Estimates, from a fitted model

Columns: ML-estimated fundamental gap [electron volts]; ML-estimated atomic volume [Å³]; ML-estimated bulk modulus [gigapascals]; ML-estimated elastic modulus [GPa]
ErAuS: 1.13 21.1 86 100
Er2Mo2.91Te0.09O12: 3.31 15.08 65 79
CaLuTe2Cl: 2.28 30.7 32.9 47
Cs2SrGeS4: 3.65 31.1 23.0 25
Al0.62Fe0.38O2H: 2.85 8.50 134 200
Cu0.75Ag0.2In0.92Ga0.08Te2: 0.96 30.0 41.4 49
TmPSe4: 1.88 26.0 34.1 41
CsZnSe3Sb: 1.86 31.4 18.3 28
Zn0.6Fe0.4S: 2.08 19.23 66 77
CeZn3As3: 0.33 21.5 67 90
K3C2F5: 6.02 16.67 22.3 25
MgI2S10: 2.28 28.3 12.0 18
Bi2Se2.76Te0.24: 0.36 28.8 41.1 50
BiAg0.92Cu0.08O2: 2.17 16.55 57 53
TbBrO: 5.28 20.0 47.8 70
Mg0.92Ga1.7Fe0.3O4: 3.76 10.31 187 220